Estimated by a model fitted to DFT

## alpha-Al2O3, Ta atom occupying an Al site next to a K interstitial
ML-predicted HSE06 results
binding energy (positive if they attract) (Fermi level at mid-gap): -0.64 eV

## monoclinic HfO2, W on Hf's site next to interstitial Hf
ML-estimated HSE06 results
remark: shallow levels aren't counted
energy of the +5/+4 transition above the valence band top: 2.32 eV